Estimates, from a fitted model

For each compound: ML-estimated point of fusion [K]; ML-estimated bulk modulus [GPa]; ML-estimated highest phonon frequency [cm⁻¹]; ML-estimated modulus of rigidity [GPa]; ML-estimated indentation hardness [GPa]
Ba2CuO3 = 1805 100 490 44.2 5.00
MgTeSe2 = 881 32 260 16.7 1.43
Lu2Cl3 = 1182 32 290 17.4 2.27
Tl3LaBr6 = 752 20 140 8.4 0.439
Rb3GdI6 = 881 12 140 5.5 0.501
Mn7Rh3 = 1597 130 270 76 5.0
I20La3Rb9Sr = 854 11 140 5.4 0.54
W3O2 = 2145 300 500 117 14.3
AlI = 738 17 280 10.7 0.94
Tl8CeO6 (R-3, #148) = 943 30 450 13.5 1.50
YbRh = 1670 120 160 36.4 1.95
Fe3Os = 1883 220 270 128 4.10
NdIr = 1824 110 160 29.0 3.04
Ti0.9457Zr0.0193P0.068O1.967 = 1813 190 890 73 8.3
Y26In9Ru8 = 1313 70 210 33.1 3.84
K3ZnBr5 = 767 13 210 7.1 0.352
Tb26Rh8Sn9 = 1492 69 190 30.9 3.70
CuGaGeFe4 = 1238 130 300 59 5.5
KYbCl4 = 947 21 270 9.8 0.88
ScYb2 = 1091 24 170 13.5 0.444
VSbRh = 1479 130 250 50.1 4.47
Sr2GaH7 = 892 34 1800 26.1 3.32
Cr5Ge3 = 1447 120 300 69 5.1
Ho2Se3 = 1940 60 210 29.1 2.71
BaHf2CrPb2S10 = 1437 46 420 25.5 2.31
Bi2Te2Pd3 = 918 65 180 17.2 2.09
K3PrF6 (Fm-3m, #225) = 1296 33 430 15.7 1.11
HoSe0.994O0.006 = 2424 90 190 37.1 2.66
LuMg2 = 1151 48 240 26.7 2.34
SbNF8 = 258 11 1400 6.6 0.89
AgNi3 = 1414 150 270 56 2.08
Gd2Cd = 1256 45 120 22.9 1.35